- amorphous Ta49Cu34B17 oxide: ML-r2SCAN with HSE06's shift (remark: a learned potential made the glass; this method failed a lab check) predicted optical band gap E_g from the Tauc plot 4.35 eV
- Si/In0.125Al0.5Ga0.375As0.625P0.375 interface grown on GaAs(001): ML-HSE06+SOC (remark: this method failed a lab check) CBM of In0.125Al0.5Ga0.375As0.625P0.375 relative to Si 0.76 eV
- Al0.47Si0.31B0.22O1.374N0.187 glass: ML-r2SCAN+rVV10 (remark: a learned potential made the glass) energy of formation from the elements -2.71 eV atom⁻¹
- SiOS in P4/nmm, (111) surface, from the bulk band edges: ML-DFT-r2SCAN valence band maximum below the vacuum level 7.16 eV
- RbHg2AlTe4 in P212121, Al vacancy: ML-DFT-HSE06 (remark: further charges may be stable) trap level E_t − E_v (-/0) 0.61 eV
- Al2O3(0001) (R-3c)/YScO3(001) (Pnma), lattice match 2: ML-r2SCAN+rVV10 (remark: this method failed a lab check) work of separation 2.17 J m-2
- Sn5InTe6 in C2/m, neutral tellurium-site vacancy (VTe), Te-rich: ML-DFT-r2SCAN E_f 1.50 eV
- Y2Al3B3C6 in P-1: ML-DFT-r2SCAN electronic dielectric constant 9.3